Surrogate-model predictions (not first-principles results)

InP/GaAs0.0625Sb0.9375 on InP(001); ML-HSE06 + SOC (remark: this method failed a lab check); conduction band discontinuity ΔE_c (positive if higher in the second layer): 0.51 eV
GaAs0.5625Sb0.4375/In0.8125Al0.1875P0.6875Sb0.3125 on GaAs(001); ML-HSE06 + SOC (remark: this method failed a lab check); conduction band discontinuity ΔE_c (positive if higher in the second layer): -0.16 eV